Task: estimate the ML-r2SCAN meta-GGA result for cubic Sn2AsSe [I-43m, no. 217].
Answer: 450 nm reflectance 62.4 %

Task: estimate the ML-r2SCAN meta-GGA result for tetragonal zirconium molybdenum silicide (Zr4MoSi3) [P4/mmm, no. 123].
Answer: 450 nm reflectance 52.2 %